Calculated results with some random noise added

Within approximate HSE06, a nearest-neighbor pair of a Cu interstitial and Sc in place of one Hf atom in monoclinic HfO2 is found to have a transition level below conduction band (+2/+1) of 4.53 eV.

The C_O-Zr_Al pair in corundum (Al2O3) was studied in approximate HSE06, where its energy of the +3/+2 transition below the conduction band bottom equals 5.37 eV.